Within ML-r²SCAN, Mg₂Hf₃O₈ (magnesium hafnium oxide) in P4₃32 (at T = 300 K) is found to have an isotopically pure lattice thermal conductivity of 8.4 W/mK.

Within ML-r2SCAN+U, Fe₇Ni₈SnO₁₆ (iron nickel tin oxide) in Amm2 (at T = 300 K) is found to have an isotopically pure lattice thermal conductivity of 7.7 W/mK.

Cu4HfTe4 in I-42m (at 300 K) was studied in ML-r²SCAN, where its isotopically pure lattice thermal conductivity equals 3.13 W/mK.

Within ML-r²SCAN, Ga₂SiSe in I4₁/a (temperature: 300) is found to have a mean κ_lat at 300 K with no phonon–isotope scattering (r2SCAN phonon BTE) of 7.6 W/mK.

CdIn₄Sb₄Se in R3m (at T = 300 K) was studied in ML-r2SCAN+rVV10, where its isotopically pure lattice thermal conductivity equals 6.6 W/mK.

Within ML-r²SCAN, CuSe₃O₉ in Cc (at T = 300 K) is found to have an isotopically pure lattice thermal conductivity of 0.93 W/mK.

RbLaO2 in R-3m was studied in ML-r2SCAN+rVV10, where its mean κ_lat at 300 K with no phonon–isotope scattering (r2SCAN phonon BTE) equals 4.7 W/mK.

Within ML-r2SCAN+U, Fe2ScF9 in P-3m1 (at 300 K) is found to have an isotopically pure lattice thermal conductivity of 3.9 W/mK.

indium monosulfide (InS) in R3m (at T = 300 K) was studied in ML-r2SCAN+rVV10, where its isotopically pure lattice thermal conductivity equals 10.9 W/mK.

Within ML-r²SCAN, Tl₂Te₂₀Mo₆W₃Au₂ in P2₁/m (at T = 300 K) is found to have an isotopically pure lattice thermal conductivity of 0.93 W/mK.

Within ML-r2SCAN+rVV10, Rb₂CdSnS₄ (rubidium cadmium tin sulfide) in Fddd (temperature: 300) is found to have a mean κ_lat at 300 K with no phonon–isotope scattering (r2SCAN phonon BTE) of 0.51 W/mK.

Within ML-r2SCAN+U, Rb₂UI₄F₂ in C2/m (at T = 300 K) is found to have an isotopically pure lattice thermal conductivity of 0.42 W/mK.

Na₄MoSe₅ (sodium molybdenum selenide) in I4 (temperature: 300) was studied in ML-r²SCAN, where its mean κ_lat at 300 K with no phonon–isotope scattering (r2SCAN phonon BTE) equals 0.85 W/mK.

SrCa2Pd3F18 in Imm2 (at 300 K) was studied in ML-r²SCAN, where its isotopically pure lattice thermal conductivity equals 0.86 W/mK.

NiPdF₆ (nickel palladium fluoride) in R-3 (at T = 300 K) was studied in ML-r²SCAN, where its isotopically pure lattice thermal conductivity equals 12.7 W/mK.

sodium aluminate (NaAlO₂) in P4₁2₁2 was studied in ML-r²SCAN, where its mean κ_lat at 300 K with no phonon–isotope scattering (r2SCAN phonon BTE) equals 5.2 W/mK.